Estimates for ideal, clean interfaces

- Na (100) on top of Hf$_5$Te$_4$ (110): ML-r2SCAN+rVV10 work per unit area to separate the interface into two free surfaces 0.5 J/m²
- Pm-3m CoGa(110) on Fm-3m Ni(100): ML-r2SCAN+rVV10 work per unit area to separate the interface into two free surfaces 3.99 J/m²
- rhombohedral InSe (0001) on top of PbClF (001): ML-r2SCAN+rVV10 work per unit area to separate the interface into two free surfaces 0.19 J/m²
- Ti (0001) bonded to scheelite-structured HfGeO$_4$ (001): ML-r2SCAN+rVV10 (remark: this method failed a lab check: a work of adhesion's change between two substrates) reversible work per unit area to separate the interface into two free surfaces 4.24 J/m²